In0.0625Ga0.9375P0.3125Sb0.6875/InP on InP(110) was studied in ML-HSE06 + spin-orbit coupling (remark: this method failed a lab check), where its ΔE<sub>c</sub> (InP relative to In<sub>0.0625</sub>Ga<sub>0.9375</sub>P<sub>0.3125</sub>Sb<sub>0.6875</sub>) equals -0.36 eV.
melt-quenched amorphous S<sub>0.39</sub>Ge<sub>0.38</sub>Se<sub>0.23</sub> was studied in ML-r²SCAN+rVV10 (remark: a learned potential made the glass), where its energy of formation from the elements equals -0.22 eV/atom.
La2 Pd1 Si2 (C2/m, No. 12) was studied in ML-DFT-r2SCAN, where its shear elastic modulus equals 37.7 GPa.
BeAg4IF5 (Cc) was studied in ML-DFT-r2SCAN, where its electron effective mass equals 0.44 mₑ.
Within ML-r²SCAN with HSE06 band edges, Ta5As4 on O-terminated diamond(001) (remark: this method failed a lab check) is found to have an n-type Schottky barrier of 2.87 eV.
Yb substituting for Cd (YbCd) in ordered CdTe<sub>0.75</sub>Se<sub>0.25</sub> (P-43m, No. 215) (in the growth regime where the defect forms most readily) was studied in ML-r²SCAN+rVV10 with HSE06 band edges (remark: further charges may be stable), where its formation energy (E<sub>F</sub> = E<sub>g</sub>/2) equals 0.98 eV.
Within ML-r²SCAN+rVV10 with HSE06 band edges, δ-NbN (100) on NaTlO<sub>2</sub> (10-14) (remark: this method failed a lab check) is found to have an n-type Schottky barrier of -0.55 eV.
melt-quenched amorphous Zn<sub>0.47</sub>Ge<sub>0.33</sub>W<sub>0.2</sub>O<sub>x</sub> was studied in ML-r²SCAN with HSE06's shift (remark: a learned potential made the glass; this method failed a lab check), where its estimated Tauc-plot optical bandgap equals 4.14 eV.
Within ML-DFT-r2SCAN, an isolated Bi solute atom in fcc Cu is found to have a heat of solution ΔH<sub>sol</sub> from the pure element of 1.93 eV.
CsCr5S8 (C2/m) was studied in ML-r²SCAN and HSE06, where its high-frequency relative permittivity equals 7.62.
Within ML-DFT-r2SCAN, Ge2 La1 (R-3m, No. 166) (remark: without LO-TO splitting) is found to have an ω<sub>max</sub>(Γ) of 212 1/cm.
Within ML-DFT-r2SCAN, Cd2 Na1 O2 (P-1, No. 2) is found to have a B<sub>0</sub> of 61 GPa.
Within ML-r²SCAN+D4, Ho1 I2(0001) surface (P-3m1, No. 164) is found to have an E<sub>vac</sub> − E<sub>F</sub> of 3.28 eV.
An Ag-on-Cd antisite (AgCd) in stannite Ag<sub>2</sub>CdSnS<sub>4</sub> was studied in ML-DFT-HSE06 (remark: further charges may be stable), where its (0/-) CTL above the VBM equals 0.22 eV.
Cl1 O2 Tl1 (P3<sub>1</sub>21, No. 152) was studied in ML-DFT-r2SCAN, where its high-frequency relative permittivity equals 4.17.
O2 Si1(100) surface (P4<sub>2</sub>/mnm, No. 136) (from the bulk band edges) was studied in ML-DFT-HSE06, where its VBM depth below vacuum equals 10.11 eV.
Ba4 Ir3 Na2 O16 Sn1(010) surface (Cc, No. 9) was studied in ML-DFT-r2SCAN, where its VBM depth below vacuum equals 4.48 eV.
melt-quenched amorphous S<sub>0.8</sub>Ge<sub>0.14</sub>In<sub>0.06</sub> was studied in ML-r²SCAN+rVV10 (remark: a learned potential made the glass), where its mass density equals 2.61 g/cm^3.
Migration of the O interstitial in La1 O4 U1 (I4<sub>1</sub>/amd, No. 141) (ion charge: -2, path: the easiest) was studied in ML-r²SCAN on a learned potential's paths, where its E<sub>m</sub> equals 0.73 eV.
Within ML-r²SCAN+rVV10, Cd1 Te1 (I-43m, No. 217) is found to have an average linear thermal expansion coefficient at 300 K of 3.9 ppm/K.
Within ML-DFT-r2SCAN, Ge2 Pt3 Rh1 (Pmc2<sub>1</sub>, No. 26) is found to have an estimated energy band gap of 0.00 eV.
Within ML-r²SCAN+rVV10 with HSE06 band edges, the yttrium (0001)/orthorhombic perovskite-type lanthanum scandate (001) interface is found to have an n-type Schottky barrier of 1.23 eV.
Within ML-r²SCAN+rVV10, ordered YSb<sub>0.8</sub>P<sub>0.2</sub> (I4/mmm, No. 139) is found to have an estimated energy band gap of 0.00 eV.
ScMg3Sb3 (R-3) was studied in ML-r²SCAN+rVV10, where its electron effective mass equals 0.69 mₑ.
Within ML-r²SCAN and HSE06, Ag1 F11 K1 Ti2 (P-1, No. 2) is found to have a static k value of 9.0.
Within ML-r²SCAN+rVV10, amorphous Zr55Ni45 oxide (remark: a learned potential made the glass) is found to have a mass density of 5.63 g/cm^3.
Within ML-DFT-r2SCAN, Co2 Mn5 S8 (Cm, No. 8) (remark: without LO-TO splitting) is found to have an ω<sub>max</sub>(Γ) of 339 1/cm.
Within ML-r²SCAN+U+rVV10, MgSbO(PO4) (C2/c) is found to have a formation enthalpy of -2.36 eV/atom.
Within ML-r²SCAN+rVV10, cubic gallium nitride (111)B grown on SrGa<sub>4</sub>O<sub>7</sub> (100) (remark: this method failed a lab check) is found to have an interfacial work of separation of 3.04 J m-2.
Within ML-r²SCAN+rVV10, Ag1 Ba1 Sn4 Te2 (I-42m, No. 121) is found to have an estimated energy band gap of 0.00 eV.
Paired Al-on-Zn and Zn-on-Al antisites in Al1 Zn3 (Pmmm, No. 47) (charge: 0) was studied in ML-DFT-r2SCAN, where its formation energy of a close antisite pair equals 0.00 eV.
melt-quenched amorphous Hf<sub>0.48</sub>La<sub>0.42</sub>Ti<sub>0.1</sub>O<sub>x</sub> was studied in ML-r²SCAN+rVV10 (remark: a learned potential made the glass), where its Young's modulus equals 108 GPa.